Within ML-r2SCAN, Nb7Fe3B8 (space group P6/mmm) is found to have a bare plasma frequency ω_pl of 2.44 eV.
The (02-3) surface of Ac8Al7VO24 (space group P-1) was studied in ML-r2SCAN, where its E_vac − E_VBM equals 3.66 eV.
The point defect Ir_Mg in lanthanum magnesium manganese selenide (La2MgMnSe5) (space group Cmc2_1) (defect formation energy minimized over growth conditions) was studied in ML-r2SCAN with HSE06 band edges (remark: further charges may be stable), where its defect formation energy at mid-gap equals 1.23 eV.
Ag6YO8Cl (space group Fm-3m) was studied in ML-r2SCAN, where its bare plasma frequency ω_pl equals 1.89 eV.
Within ML-r2SCAN, the Ba-Zn-In-Au compound Ba4Zn6InAu (space group P4/mmm) is found to have a G of 14.2 GPa.
Within ML-HSE06+SOC, In0.3125Al0.0625Ga0.625P/In0.3125Al0.1875Ga0.5P grown on InP(001) (remark: this method failed a lab check) is found to have a CBO (In0.3125Al0.1875Ga0.5P − In0.3125Al0.0625Ga0.625P) of 0.06 eV.
Within ML-r2SCAN, Sr4CdF10 (space group R-3m) is found to have a m_h of 6.6 m0.
Within ML-r2SCAN+rVV10 with HSE06 band edges, the hexagonal SrIn2P2 (0001)/tetragonal Cu2ZnSnSe4 (001) interface, fit 2 is found to have a VBO (SrIn2P2 − Cu2ZnSnSe4) of 0.46 eV.